# ML estimates for materials that may not exist (not first-principles results)

## HoOF (R-3m), O on F's site
ML-r2SCAN with HSE06 band edges results
remark: further charges may be stable; 4f levels left out
E(-1/0) - E_VBM: 1.35 eV